Values estimated by a neural network for materials that may not exist (not calculations):

We ran ML-r2SCAN shifted to the HSE06 gap on KSrNiC3Cl in P21 and found that its Abbe value is 7.
When OsBr6Cl2 in P21/c is calculated with ML-r2SCAN+rVV10 shifted to the HSE06 gap, the Abbe value is 5.0.